Machine-learning estimates, not calculations

Compound  Symmetry  Case  Method  Remark  Result
zinc-blende SiGe  -  nearest-neighbour pair of a single Au atom replacing Ge and the Si monovacancy, an ordered alloy  estimated HSE06  -  stabilization energy of the pair in Au_Ge(-1) + v_Si(-1) → Au_Ge–v_Si(-2) 1.46 eV
3C-SiC  -  Al on C's site next to B on C's site  estimated HSE06  shallow levels aren't counted  ε(0/-1) referenced to the valence band edge 1.51 eV
theta-Al2O3  -  nearest-neighbour configuration of Zr substituting for Al and one Ge atom in place of a host Al atom  surrogate HSE06  shallow levels aren't counted  0/-1 transition level relative to the CBM (downward) 0.84 eV
MgO  Fm-3m  Sc on Mg's site next to Zn on Mg's site  surrogate HSE06  -  binding energy with pair and constituents neutral 0.47 eV
orthorhombic Si2N2O  -  zinc replacing a silicon atom beside sulfur in place of one oxygen atom  ML-predicted HSE06  shallow levels aren't counted  ε(+1/0) measured down from the conduction band edge 5.17 eV
zinc-blende BAs  -  nearest-neighbor pair of interstitial Fe and C on the As site  surrogate HSE06  -  binding energy (positive if they attract) (between neutral defects) 2.03 eV
α-quartz SiO2  -  one Na atom in an interstitial position and one Be atom in an interstitial position side by side  ML-estimated HSE06  -  binding energy (attraction positive) for Be_i(0) + Na_i(+1) → Be_i–Na_i(+1) 0.68 eV
cubic BN  -  missing boron atom paired with a fluorine atom at an interstitial site  surrogate HSE06  -  binding energy of the complex formed via v_B(-2) + F_i(-1) → v_B–F_i(-3) 0.91 eV
bixbyite Y2O3  -  P_O-V_O pair, q = +3  ML-r2SCAN  -  diffusion barrier 1.86 eV
wurtzite ZnO  P63mc  K on Zn's site next to N on O's site  estimated HSE06  -  neutral-state association energy 1.44 eV
polar orthorhombic HfO2  -  one P atom in place of a host Hf atom paired with Mo on the Hf sublattice at nearest-neighbour distance  ML-estimated HSE06  -  energy gain upon Mo_Hf(0) + P_Hf(+1) → Mo_Hf–P_Hf(+1) 0.28 eV
zinc-blende ZnTe  -  0 state of interstitial Ta  surrogate r2SCAN  -  energy barrier for diffusion (excluding formation) 1.39 eV
wurtzite GaN  -  In at a Ga site next to a Nb atom occupying a Ga site  ML-predicted HSE06  -  binding energy of the complex formed via In_Ga(0) + Nb_Ga(+2) → In_Ga–Nb_Ga(+2) 0.09 eV
cubic CaF2  -  complex of Be in place of one Ca atom and Ge in place of one Ca atom  ML-estimated HSE06  shallow levels aren't counted  -3/-4 level, VBM-referenced 9.32 eV
hexagonal La2O3  -  substitutional Fe on the La site in the first coordination shell of one Ge atom in place of a host La atom  ML-predicted HSE06  shallow levels aren't counted  E(0/-2) − E_VBM 3.44 eV
wurtzite beryllium oxide  P6_3mc, #186  vanadium interstitial adjacent to carbon on the beryllium site  estimated hybrid DFT (HSE06)  shallow levels aren't counted  (+/-) charge transition level below the CBM 3.7 eV
zircon (ZrSiO4)  -  Ge substituting for Si next to Mg replacing a Zr atom  ML-estimated HSE06  -  complex binding energy for total charge -1 0.23 eV
bulk 2H-WSe2  -  Al-on-W substitution and one Nb atom in place of a host W atom side by side  ML-predicted HSE06  -  neutral-state association energy 0.26 eV
zinc-blende AlAs  -  O on As's site next to interstitial Cl  ML-HSE06  shallow levels aren't counted  energy of the 0/-2 transition above the valence band top 1.94 eV
monoclinic ZrO2  -  Ga on Zr's site next to In on Zr's site  surrogate HSE06  -  binding energy (positive if they attract) (Ga_Zr(+1) + In_Zr(0) → Ga_Zr–In_Zr(+1)) 1.3 eV
GaSb-I  -  substitutional Se on the Sb sublattice paired with substitutional Ti on the Ga sublattice  ML-HSE06  -  binding energy evaluated at mid-gap -0.22 eV
Cu2O  Pn-3m  Al_Cu-Sn_Cu pair  ML-predicted HSE06  shallow levels aren't counted  position of the 0/-1 level above the VBM 1.97 eV
rutile GeO2  -  Zn on Ge's site next to a vacancy of O  estimated HSE06  shallow levels aren't counted  depth of the +2/+1 level below the CBM 3.56 eV
bixbyite In2O3  -  Be_In-H_i complex  estimated HSE06  -  equilibrium binding energy at mid-gap 1.11 eV